# Learned estimates of DFT results for possibly hypothetical materials

Y9Ni2Sn39Pt6Rh12 (space group I41md) | ML-DFT (r2SCAN) | 12 component of the elastic stiffness tensor in Voigt notation 70 GPa
La2CuMg4Al3 (space group P-4m2, #115) | ML-DFT (r2SCAN) | 12 component of the elastic stiffness tensor in Voigt notation 28 GPa
Li5ScF8 (space group P4_332, #212) | ML-DFT (r2SCAN) | 12 component of the elastic stiffness tensor in Voigt notation 36 GPa
perovskite calcium metaplumbate | ML-DFT (r2SCAN) | 12 component of the elastic stiffness tensor in Voigt notation 94 GPa
Sr2CaZr2Ti4O12 (space group Cmcm, #63) | ML-r2SCAN+U | 12 component of the elastic stiffness tensor in Voigt notation 100 GPa
Sc3Ag2Ga (space group P4/mmm, #123) | ML-DFT (r2SCAN) | 12 component of the elastic stiffness tensor in Voigt notation 70 GPa
MnSbAs (space group P21/m) | ML-DFT (r2SCAN) | 12 component of the elastic stiffness tensor in Voigt notation 33 GPa
YCoSO6 (space group P-3m1, #164) | ML-r2SCAN+U | 12 component of the elastic stiffness tensor in Voigt notation 140 GPa
Y4BiTe3 (space group Cmmm, #65) | ML-r2SCAN+rVV10 | 12 component of the elastic stiffness tensor in Voigt notation 14 GPa
Ba3Sr3Pd4 (space group Amm2, #38) | ML-DFT (r2SCAN) | 12 component of the elastic stiffness tensor in Voigt notation 22 GPa
ErCo3Si2 (space group Imma, #74) | ML-DFT (r2SCAN) | 12 component of the elastic stiffness tensor in Voigt notation 102 GPa
Ti6MnCu (space group I4/mmm, #139) | ML-DFT (r2SCAN) | 12 component of the elastic stiffness tensor in Voigt notation 87 GPa